Q: What does ML-DFT (r2SCAN) give for Sc6Rh5Sn [Immm]?
A: The estimated E<sub>gap</sub> is 0.00 eV.

Q: What does ML-rev-vdW-DF2 give for yttrium antimonide [Fm-3m, no. 225]?
A: The estimated E<sub>gap</sub> is 0.00 eV.

Q: What does ML-DFT-PBEsol give for Zr<sub>3</sub>TaW<sub>2</sub>RuNiC<sub>4</sub> [P4mm, no. 99]?
A: The estimated E<sub>gap</sub> is 0.00 eV.

Q: What does ML-DFT (r2SCAN) give for La<sub>2</sub>TaPd<sub>4</sub>Ge<sub>3</sub> (lanthanum tantalum palladium germanide) [P-4m2, no. 115]?
A: The estimated E<sub>gap</sub> is 0.00 eV.

Q: What does ML-DFT (r2SCAN) give for the Sr-Mg-In compound Sr<sub>2</sub>Mg<sub>16</sub>In [R3m, no. 160]?
A: The estimated E<sub>gap</sub> is 0.00 eV.

Task: estimate the ML-DFT-PBEsol result for CsRb<sub>2</sub>LuNb<sub>2</sub>O<sub>8</sub> [P-3m1, no. 164].
Answer: estimated E<sub>gap</sub> 4.30 eV

Task: estimate the ML-r2SCAN+rVV10 result for YMg<sub>3</sub>AsP<sub>2</sub> [R-3m, no. 166].
Answer: estimated E<sub>gap</sub> 0.95 eV

Q: What does ML-r2SCAN+U give for Mn<sub>2</sub>CuSnF<sub>12</sub> (manganese copper tin fluoride) [Pna2<sub>1</sub>, no. 33]?
A: The estimated E<sub>gap</sub> is 1.07 eV.

Q: What does ML-DFT (r2SCAN) give for Ac2Ga2Te [R-3m]?
A: The estimated E<sub>gap</sub> is 0.00 eV.

Q: What does ML-r2SCAN+rVV10 give for Rb<sub>16</sub>Zr<sub>2</sub>Tl<sub>2</sub>Te<sub>13</sub> (rubidium zirconium thallium telluride) [Pm, no. 6]?
A: The estimated E<sub>gap</sub> is 1.88 eV.

Task: estimate the ML-DFT (r2SCAN) result for the Y-Ir-Al compound YIr<sub>2</sub>Al<sub>9</sub> [I4<sub>1</sub>/amd, no. 141].
Answer: estimated E<sub>gap</sub> 0.00 eV

Q: What does ML-DFT (r2SCAN) give for Li<sub>2</sub>Mn<sub>2</sub>N<sub>3</sub> (lithium manganese nitride) [P-3m1, no. 164]?
A: The estimated E<sub>gap</sub> is 0.00 eV.

Q: What does ML-DFT (r2SCAN) give for the Mn-Fe-Ir-Ag compound MnFeIr<sub>4</sub>Ag<sub>2</sub> [P4/mmm, no. 123]?
A: The estimated E<sub>gap</sub> is 0.00 eV.

Q: What does ML-DFT (r2SCAN) give for NH4MgF3 [P-4m2]?
A: The estimated E<sub>gap</sub> is 7.26 eV.

Q: What does ML-r2SCAN+U give for YCrW2S8 [P2/c]?
A: The estimated E<sub>gap</sub> is 0.41 eV.

Task: estimate the ML-DFT (r2SCAN) result for Ca<sub>3</sub>LaIn<sub>3</sub>Mo<sub>2</sub>C<sub>3</sub> [P-3m1, no. 164].
Answer: estimated E<sub>gap</sub> 0.00 eV